Surrogate-model predictions

We ran ML-estimated DFT-HSE06 on the complex formed by silicon-site silver and nitrogen on the silicon site (Ag_Si–N_Si) in beta-Si3N4 in #176 (remark: shallow levels aren't counted) and found that its ε(+1/0) − E_v is 0.73 eV.
We ran estimated DFT-HSE06 on the complex formed by an interstitial chromium atom and an interstitial nitrogen atom (Cr_i–N_i) in Si (remark: shallow levels aren't counted) and found that its ε(+1/0) − E_v is 0.42 eV.
We ran surrogate DFT-r2SCAN on silicon-vacancy-assisted migration of silicon-site bismuth in hexagonal SiC in #186 (4H, singly negative) and found that its migration barrier is 4.22 eV.
When the complex formed by oxygen-site bromine and oxygen-site fluorine (Br_O–F_O) in hexagonal GeO2 is calculated with ML-DFT-HSE06, the binding energy (energy released on pairing) for E_F at midgap is -0.31 eV.
We ran surrogate DFT-HSE06 on Mn on Cd's site next to a vacancy of Te in zinc-blende CdTe in F-43m and found that its binding energy (energy released on pairing) for Mn_Cd^0 + V_Te^+2 -> (Mn_Cd-V_Te)^+2 is 0.27 eV.
When Cl on O's site next to a vacancy of In in bixbyite In2O3 in Ia-3 is calculated with estimated DFT-HSE06, the binding energy (energy released on pairing) for E_F at the CBM is 2.31 eV.
We ran ML-estimated DFT-HSE06 on Be on Al's site next to Ti on Al's site in alpha-Al2O3 in R-3c and found that its binding energy (energy released on pairing) for Be_Al^-1 + Ti_Al^0 -> (Be_Al-Ti_Al)^-1 is 0.21 eV.
We ran ML-predicted DFT-r2SCAN on migration of the indium interstitial in cubic Cu2O in #224 (cuprite, triply positive) and found that its migration barrier is 0.62 eV.